Output of a DFT surrogate for possibly hypothetical materials (not first-principles results).

compound, space group, method, net spin moment [μB per atom]
rhombohedral Sr₂MgCdAs₂Te, "R3m, rhombohedral", ML-r2SCANh, 0.000
monoclinic Zr₂ZnAl, "C2/m, monoclinic", ML-r2SCAN meta-GGA, 0.001
Li6Mg3Co2Ni4Sb12, F222, ML-r2SCAN meta-GGA, 0.001
triclinic Ca₂Ba₃S₃, "P-1, triclinic", ML-r2SCAN+rVV10, 0.007
SnV(PO4)2, P21/m, ML-r2SCAN meta-GGA, 0.000
orthorhombic CuMn₂InS₄, "Pmn2₁, orthorhombic", ML-r2SCAN meta-GGA, 0.000
monoclinic GdYHfSe₅, "C2/c, monoclinic", ML-r2SCAN+rVV10, 0.000
hexagonal Ca₃In₂Ni₃Pd, "P-6m2, hexagonal", ML-r2SCAN meta-GGA, 0.001
monoclinic CaMnPt₁₁, "C2/m, monoclinic", ML-r2SCAN meta-GGA, 0.001
BaLi10V4O16, P-1, ML-r2SCAN+U+rVV10, 0.000
orthorhombic Co₂AlGe, "Fmm2, orthorhombic", ML-r2SCAN meta-GGA, 0.249
tetragonal AgGaGeTe₄, "I-4, tetragonal", ML-r2SCAN+rVV10, 0.000